# Surrogate-model predictions for real and hypothetical materials

Calculations on the (11-20) surface plane of rhombohedral AgF3Mg [R-3c, no. 167] (from the bulk band edges) with ML-r2SCAN yield an ionization potential (IP) of 7.00 eV.
Calculations on the (110) surface plane of tetragonal silver aluminum telluride (AgAlTe2) [I-42d, no. 122] (from the bulk band edges) with ML-HSE06 yield an ionization potential (IP) of 5.66 eV.
Calculations on the (0001) surface plane of trigonal FeIrLaO6 [P312, no. 149] (from the bulk band edges) with ML-r2SCAN+U yield an ionization potential (IP) of 4.09 eV.
With ML-HSE06, we obtain for the (110) surface plane of monoclinic C16H14CaF2O4 [C2/c, no. 15] (from the bulk band edges) an ionization potential (IP) of 6.48 eV.
With ML-r2SCAN+U, we obtain for the (102) surface plane of monoclinic BaO7P2W [P2_1/c, no. 14] (from the bulk band edges) an ionization potential (IP) of 4.66 eV.
With ML-HSE06, we obtain for the (001) surface plane of orthorhombic La2Se5Ti [Pnma, no. 62] (from the bulk band edges) an ionization potential (IP) of 5.35 eV.
With ML-r2SCAN, we obtain for the (11-3) surface plane of monoclinic Ge2O6SrZn [C2/c, no. 15] (from the bulk band edges) an ionization potential (IP) of 7.33 eV.
With ML-r2SCAN, we obtain for the (010) surface plane of monoclinic Ga2O5Zr [P2/c, no. 13] (from the bulk band edges) an ionization potential (IP) of 7.64 eV.
With ML-r2SCAN, we obtain for the (010) surface plane of monoclinic O16PdZn15 [Cm, no. 8] (from the bulk band edges) an ionization potential (IP) of 5.39 eV.
With ML-r2SCAN, we obtain for the (102) surface of Ca2GeO4 [Fddd] (from the bulk band edges) an ionization potential (IP) of 6.16 eV.
With ML-HSE06, we obtain for the (010) surface of Ca3Nb2O8 [C2/c] (from the bulk band edges) an ionization potential (IP) of 7.06 eV.
With ML-HSE06, we obtain for the (10-10) surface plane of hexagonal Cl9In2K3 [P6_3/mmc, no. 194] (from the bulk band edges) an ionization potential (IP) of 7.72 eV.
Calculations on the (11-3) surface plane of monoclinic CrGaO6Y2 [P2_1/c, no. 14] (from the bulk band edges) with ML-HSE06 yield an ionization potential (IP) of 6.78 eV.
With ML-r2SCAN+rVV10, we obtain for the (001) surface plane of triclinic silver metaborate (AgBO2) [P-1, no. 2] (from the bulk band edges) an ionization potential (IP) of 5.45 eV.
Calculations on the (102) surface plane of tetragonal BeCd3Te4 [I-42m, no. 121] (from the bulk band edges) with ML-HSE06 yield an ionization potential (IP) of 5.72 eV.
Calculations on the (101) surface plane of orthorhombic Br5Cs2Tl [Pnma, no. 62] (from the bulk band edges) with ML-r2SCAN+rVV10 yield an ionization potential (IP) of 6.40 eV.
Calculations on the (100) surface plane of tetragonal AsBi2CuTe2 [I-4m2, no. 119] (from the bulk band edges) with ML-HSE06 yield an ionization potential (IP) of 4.63 eV.
With ML-r2SCAN+U+rVV10, we obtain for the (001) surface of Cs2CoBr4 [Pnma] (from the bulk band edges) an ionization potential (IP) of 6.02 eV.
With ML-HSE06, we obtain for the (10-12) surface plane of trigonal BaO8TiV2 [P-3m1, no. 164] (from the bulk band edges) an ionization potential (IP) of 8.41 eV.
Calculations on the (11-23) surface plane of rhombohedral O3ScTl [R3c, no. 161] (from the bulk band edges) with ML-r2SCAN yield an ionization potential (IP) of 6.64 eV.
With ML-r2SCAN, we obtain for the (100) surface plane of monoclinic calcium selenite (CaSeO3) [P2_1/m, no. 11] (from the bulk band edges) an ionization potential (IP) of 6.15 eV.
With ML-r2SCAN, we obtain for the (331) surface plane of cubic H6PtRb2 [Fm-3m, no. 225] (from the bulk band edges) an ionization potential (IP) of 5.70 eV.
With ML-r2SCAN, we obtain for the (1-10) surface plane of triclinic Ba14Ge7O33Ta2 [P-1, no. 2] (from the bulk band edges) an ionization potential (IP) of 4.69 eV.
With ML-r2SCAN+U, we obtain for the (10-10) surface plane of trigonal barium nickel tantalate (Ba3NiTa2O9) [P-3m1, no. 164] (from the bulk band edges) an ionization potential (IP) of 5.57 eV.
With ML-r2SCAN, we obtain for the (110) surface of InNbF6 [Fm-3m] (from the bulk band edges) an ionization potential (IP) of 7.32 eV.
Calculations on the (011) surface plane of orthorhombic AlBiS5Sr2 [Pnma, no. 62] (from the bulk band edges) with ML-r2SCAN+rVV10 yield an ionization potential (IP) of 5.38 eV.
Calculations on the (31-2) surface plane of monoclinic gallium niobate (GaNbO4) [C2/m, no. 12] (from the bulk band edges) with ML-r2SCAN yield an ionization potential (IP) of 7.65 eV.
Calculations on the (10-2) surface plane of monoclinic CuIrS2 [P2_1/m, no. 11] (from the bulk band edges) with ML-HSE06 yield an ionization potential (IP) of 5.89 eV.
With ML-HSE06, we obtain for the (21-34) surface of SrGeN2 [R-3m] (from the bulk band edges) an ionization potential (IP) of 3.64 eV.
With ML-r2SCAN+U, we obtain for the (20-1) surface plane of monoclinic Fe3O4Rb2 [C2/c, no. 15] (from the bulk band edges) an ionization potential (IP) of 2.65 eV.
With ML-r2SCAN, we obtain for the (100) surface plane of tetragonal CdCu2F8 [I422, no. 97] (from the bulk band edges) an ionization potential (IP) of 9.77 eV.
With ML-HSE06, we obtain for the (100) surface plane of tetragonal CaFr2H4 [I4/mmm, no. 139] (from the bulk band edges) an ionization potential (IP) of 4.57 eV.